Estimates, from a fitted model

Each compound, then its ML-estimated mean atomic volume [Å³]
Rb2S4SnSr = 29
Cs2LiNdB1.96Bi0.04O6 = 15.7
Mg2As0.22P1.78O7 = 11.0
HoCoSe3 = 20
C4SZr5 = 14.0
As7KRb2 = 32
SbBr5 = 37
TaH7C4N2Cl6 = 15.9
Ag2Ga5I2Li5NS (P2_1/c) = 19.6
TiB0.89O0.11 = 10.7
Ca3Ga7Nd (R-3c) = 22
Al5Ba3O15Tl3 = 14.6
AgAs2F3Hg3 (C2/c) = 19.3
RuH5C5SKO4 = 12.8
Cs0.6Rb0.4I = 49
BrGaO4S = 16.6
Pd5HgAl = 15.3
K2Mn2O15Si4Sr4 = 14.6
AsC3F11NSe3 = 16.4
Gd3Sn (Pm-3n) = 30
Ba1.88Sr0.12InBiS5 = 27
Ca2Cu2O7RhY = 11.9
KSrB4.97N0.03O9 = 12.0
F2H4O2Sr (Pbcn) = 9.9
GeO4Te = 14.1
CuK2O6S2 = 15.4
H2HoKO9Se2 = 13.8
C8H6IN0.75Br2.25O2 = 14.4
BrC6CuH7P2Te3 = 16.7
Tl2C3 = 17.7
H6MoNaRb2 = 15.9
CsCoC4O4 = 19.9